# Approximate values from a learned model (not first-principles results)

Calculations on VCu<sub>4</sub>Al [Cmmm] with ML-r²SCAN yield an estimated energy gap of 0.0 eV.

Calculations on Ca<sub>6</sub>PN<sub>2</sub>F<sub>3</sub> [C2/m] with ML-r2SCAN+rVV10 yield an estimated energy gap of 2.0 eV.

Calculations on KBi(SeO<sub>4</sub>)<sub>2</sub> [R-3] with ML-r²SCAN yield an estimated energy gap of 3.9 eV.

Calculations on ScV2Fe4Rh [P2] with ML-r²SCAN yield an estimated energy gap of 0.0 eV.